Surrogate-model predictions

* hexagonal GaN, C occupying one Ga site next to Y at a site normally held by Ga: ML-estimated HSE06 equilibrium binding energy at the valence band's top 0.79 eV
* TiSi2 (Fddd), F in interstitial configuration, C54: estimated r2SCAN diffusion barrier 0.74 eV
* Al2O3, Br_i^+3, corundum: estimated r2SCAN kinetic barrier to long-range diffusion 2.75 eV
* litharge-type SnO, substitutional P on the Sn site with the F interstitial as its nearest neighbour: estimated HSE06 binding energy (positive if they attract) (between neutral defects) 1.05 eV
* zinc-blende BN, substitutional F on the N site directly beside one O atom in an interstitial position: ML-predicted HSE06 binding energy in the neutral charge state 5.25 eV
* β-Si3N4, B substituting for Si paired with interstitial Be: estimated HSE06 stabilization energy of the pair in B_Si(-1) + Be_i(+2) → B_Si–Be_i(+1) 2.41 eV
* bixbyite In2O3 (Ia-3), one Te atom in place of a host O atom as a nearest neighbour of one F atom in place of a host O atom: ML-estimated HSE06 binding energy (positive if they attract) (F_O(+1) + Te_O(+2) → F_O–Te_O(+3)) -0.31 eV
* ZB InP, O on P's site next to Sc on In's site: estimated HSE06 binding energy (attraction positive) for O_P(0) + Sc_In(0) → O_P–Sc_In(0) 0.4 eV
* rhombohedral LaAlO3, Mg occupying one La site with the Be_La substitutional defect as its nearest neighbour: surrogate HSE06 energy gain upon Be_La(0) + Mg_La(-1) → Be_La–Mg_La(-1) 0.3 eV
* Si2N2O (Cmc21), Nb on Si's site next to O on N's site: ML-predicted HSE06 binding energy for Nb_Si(-1) + O_N(-1) → Nb_Si–O_N(-2) 0.68 eV
* SiO2 (P3221), interstitial Cr atom in charge state +3, α-quartz: ML-HSE06 migration energy 0.46 eV
* monoclinic HfO2, nearest-neighbour configuration of a single Mg atom replacing Hf and O at a site normally held by Hf: estimated HSE06 (remark: shallow levels aren't counted) -2/-3 ionization level above the VBM 3.6 eV
* wurtzite AlN (P63mc), Ag substituting for Al adjacent to substitutional Ga on the Al site: surrogate HSE06 charge-conserving binding energy for Ag_Al(+1) + Ga_Al(0) → Ag_Al–Ga_Al(+1) 0.03 eV
* silicon, one Cl atom in an interstitial position paired with the Be interstitial at nearest-neighbour distance: surrogate HSE06 (remark: shallow levels aren't counted) (+1/0) level measured from the valence band maximum 1.13 eV
* zinc-blende GaP (F-43m), Be on Ga's site next to interstitial Cu: ML-HSE06 E_B (neutral) 2.81 eV
* 4H-SiC, B on Si's site next to F on C's site: ML-HSE06 binding energy of the complex formed via B_Si(-1) + F_C(+2) → B_Si–F_C(+1) 2.53 eV